A fitted model's guesses for real and hypothetical materials.

With ML-r²SCAN+rVV10 with HSE06 band edges, we obtain for an aluminum (111) [Fm-3m]/zinc pyrovanadate (110) [C2/m] Schottky contact, lattice match 2 (remark: this method failed a lab check) an Ec − EF at the interface of 0.29 eV.

With ML-r²SCAN+U and HSE06, we obtain for Fe2(HVO3)F2 (Pnma) a static εr of 9.6.

With ML-r²SCAN with HSE06 band edges, we obtain for Ti3Cu4 on ZnO(0001) (remark: this method failed a lab check) an Ec − EF at the interface of -0.68 eV.

Calculations on V2TeN(0001) surface (P6_3/mmc) with ML-DFT-r2SCAN yield a γ_surf of 0.48 J/m^2.

With ML-r²SCAN+rVV10, we obtain for monolayer germanium monosulfide/antimony (01-12) a work of adhesion W_adh for rigid separation of 0.40 J/m^2.

With an ML model of a dielectric-dependent hybrid with spin–orbit coupling, we obtain for AgNbO3/PbTiO3 on NdGaO3(001) (remark: this method failed a lab check) a valence band offset ΔEv (positive if lower in PbTiO3) of -0.22 eV.

Calculations on Ta7Ag3SeO21 (Pmna) (T = 300 K) with ML-DFT-r2SCAN yield an isotopically pure lattice thermal conductivity of 2.78 W m-1 K-1.

Calculations on 2L-MnGeSe3 with ML-r²SCAN+rVV10 (remark: this method failed a lab check) yield a separation energy per unit area of 0.295 J/m^2.

Calculations on intermetallic Lu2IrIn(1 1 1) surface (Fm-3m) with ML-DFT-r2SCAN yield an E_vac − EF of 3.59 eV.

With ML-r²SCAN+rVV10 with HSE06 band edges, we obtain for Fm-3m Ag(110) on Fm-3m LiCl(100) (remark: this method failed a lab check) an Ec − EF at the interface of 3.53 eV.

With ML-DFT-r2SCAN, we obtain for Mg2ScMo6N9 (P3m1) (remark: without LO-TO splitting) a highest optical phonon frequency at Γ of 720 cm^-1.

With ML-DFT-r2SCAN, we obtain for SrMg2Sn4 (C2/c) a bulk elastic modulus of 40.7 GPa.

With ML-r²SCAN+rVV10, we obtain for a dilute Ir solute in Ti (R-3m) an E_sol relative to the pure solute element of -1.57 eV.

Calculations on lithium barium neptunium sulfide (Li2Ba2NpS5) (C2/m) with ML-DFT-HSE06 yield a predicted bandgap energy of 2.41 eV.

Calculations on a (1 0 0) slab of magnesium palladium telluride (MgPd5Te) (P4/mmm) with ML-DFT-r2SCAN yield an E_vac − EF of 4.48 eV.

Calculations on the (201) surface of SbP3Se9 (Cc) with ML-r²SCAN+rVV10 yield an ionization potential (IP) of 5.70 eV.

Calculations on CaIr2As2 (P4/nmm) with ML-DFT-r2SCAN yield a ħω_p of 3.80 eV.

Calculations on ZnAu2GeS4 (I-4) with ML-DFT-HSE06 yield a predicted bandgap energy of 0.99 eV.

Calculations on trinickel boride deposited on H-terminated diamond (001) with ML-r²SCAN with HSE06 band edges (remark: this method failed a lab check) yield an Ec − EF at the interface of 4.84 eV.

Calculations on intermetallic Sr3Pd2Ga2(1 1 1) surface (Pbcm) with ML-DFT-PBEsol yield an E_vac − EF of 2.53 eV.

Calculations on the (001) surface of K2MgGeSe4 (I-42m) (from the bulk band edges) with ML-DFT-r2SCAN yield an ionization potential (IP) of 4.40 eV.

Calculations on AgZnCdInSe4 (I-4) with ML-DD-r²SCANH with spin-orbit coupling yield a predicted bandgap energy of 1.46 eV.

With ML-DFT-r2SCAN, we obtain for a TiCo gate on a-HfSiO4 (remark: a learned potential made the glass) a work of adhesion Wad for rigid separation of 2.34 J/m^2.

Calculations on glassy Hf0.8La0.16Al0.04O0.72N0.78 with ML-r²SCAN with HSE06's shift (remark: a learned potential made the glass; this method failed a lab check) yield a predicted band gap energy by the Tauc method of 3.21 eV.